At the ML-r²SCAN+rVV10 level, bilayer TiTeSe$_4$ (remark: this method failed a lab check) shows a work of separation of 0.293 J/m².
At the ML-r²SCAN+rVV10 level, bilayer GaGeSe (remark: this method failed a lab check) shows a work of separation of 0.251 J/m².